# Learned estimates of DFT results for known or invented materials

We ran ML-r²SCAN on orthorhombic PbY2S4 (#62) and found that its static permittivity is 45.7.
When C15H12N2OS (Pna21) is calculated with ML-r²SCAN, the static permittivity is 4.03.
When monoclinic Na2Sn2S5 (#15) is calculated with ML-r²SCAN and r²SCAN+rVV10, the static permittivity is 12.5.
When cubic BaBeGaVO6 (#216) is calculated with ML-PBE0, the static permittivity is 30.2.
When triclinic CsNa2In2SnBr7 (#2) is calculated with ML-r²SCAN+rVV10, the static permittivity is 18.4.
When tetragonal Na2PdF6 (#136) is calculated with ML-r²SCAN0, the static permittivity is 4.19.
When Rb2Zr4O9 (P63/m) is calculated with ML-r²SCAN0, the static permittivity is 12.7.
When trigonal K3Zn2PdF9 (#164) is calculated with ML-r²SCAN, the static permittivity is 9.1.
We ran ML-r²SCAN+U on hexagonal CaCdCuNiO6 (#186) and found that its static permittivity is 16.4.
We ran ML-r²SCAN on orthorhombic Ce8Gd2O19 (#18) and found that its static permittivity is 28.2.
When tetragonal Cs2HgSnSe4 (#121) is calculated with ML-HSEsol, the static permittivity is 9.2.
We ran ML-r²SCAN+U and PBEsol+U on orthorhombic BaNi2Fe(PO4)3 (#74) and found that its static permittivity is 9.5.
We ran ML-r²SCAN and r²SCAN+rVV10 on rhombohedral SrCaSe2 (#166) and found that its static permittivity is 10.5.
We ran ML-r²SCAN and r²SCAN+rVV10 on orthorhombic TiTaFeCoAs2 (#25) and found that its static permittivity is 30.6.
We ran ML-r²SCAN on Ba3Si6O12N2 (P-3) and found that its static permittivity is 9.2.
When tetragonal Mg4OF6 (#137) is calculated with ML-r²SCAN+U and HSE06, the static permittivity is 6.22.
We ran ML-r²SCAN+U and HSE06 on monoclinic MnCoAs2O7 (#5) and found that its static permittivity is 12.2.
We ran ML-r²SCAN+rVV10 on monoclinic Zn2Y3SbTe8 (#12) and found that its static permittivity is 19.2.
When rhombohedral MgTiO3 (#148) is calculated with ML-r²SCAN+U, with HSE06's ε∞, the static permittivity is 17.4.
When tetragonal Y3TiAgPtS9 (#129) is calculated with ML-r²SCAN, the static permittivity is 22.1.
When orthorhombic Cd2Os2Ti3O12 (#42) is calculated with ML-r²SCAN, the static permittivity is 54.7.
When rhombohedral Ba4Ce4Np2TaN13 (#166) is calculated with ML-r²SCAN, the static permittivity is 53.7.
When monoclinic Tb3In5S12 (#11) is calculated with ML-HSE06, the static permittivity is 19.2.
We ran ML-GGA-PBEsol on rhombohedral La4Zr3O12 (#148) and found that its static permittivity is 33.5.
We ran ML-r²SCAN+U and HSE06 on FeVO3 (R-3) and found that its static permittivity is 22.5.
When trigonal CaMg5SbAsP2 (#164) is calculated with ML-r²SCAN and r²SCAN+rVV10, the static permittivity is 16.3.
When Y2Ru2O7 (Fd-3m) is calculated with ML-r²SCAN+U and HSE06, the static permittivity is 17.3.
When Sr3Ga3TaHf2O14 (P321) is calculated with ML-HSE06, the static permittivity is 19.0.
When triclinic Ba6Y2Co4O15 (#1) is calculated with ML-r²SCAN+U and HSE06, the static permittivity is 19.3.
When monoclinic Cu2Ge3O8 (#12) is calculated with ML-r²SCAN and HSE06, the static permittivity is 10.6.
When monoclinic PbPdO4 (#12) is calculated with ML-r²SCAN, the static permittivity is 13.0.
When cubic Fe3RhO6 (#206) is calculated with ML-r²SCAN+U, with HSE06's ε∞, the static permittivity is 15.9.